Estimates from a network trained on simulations for real and hypothetical materials (not simulated directly):

Ca2NiTiO6 (R-3) by ML-r2SCAN+U -> vibrational contribution to the free energy at 600 K -41 meV per atom
Rb2CuBi (Cmcm) by ML-r2SCAN+rVV10 -> vibrational contribution to the free energy at 600 K -291 meV per atom
Bi2CuCoO6 (P1) by ML-r2SCAN -> vibrational contribution to the free energy at 600 K -77 meV per atom
Tl2SnSb2S6 (P-3) by ML-r2SCAN+rVV10 -> vibrational contribution to the free energy at 600 K -197 meV per atom
ordered Sr0.25Ca0.75Cr2C2 (C2/m) by ML-r2SCAN -> vibrational contribution to the free energy at 600 K -47 meV per atom
NiN2 (Pa-3) by ML-r2SCAN -> vibrational contribution to the free energy at 600 K 6 meV per atom
YAlV2O8 (I-4m2) by ML-r2SCAN -> vibrational contribution to the free energy at 600 K -26 meV per atom
Ca4TiGeIr2O12 (Fmm2) by ML-r2SCAN -> vibrational contribution to the free energy at 600 K -50 meV per atom
Zr3CuGe3 (C2/m) by ML-r2SCAN -> vibrational contribution to the free energy at 600 K -143 meV per atom
Sc3RuC4 (Immm) by ML-r2SCAN -> vibrational contribution to the free energy at 600 K -22 meV per atom
Mg8Al3V4FeO24 (P-1) by ML-r2SCAN -> vibrational contribution to the free energy at 600 K -11 meV per atom
CaGa2Rh3 (C2221) by ML-r2SCAN -> vibrational contribution to the free energy at 600 K -163 meV per atom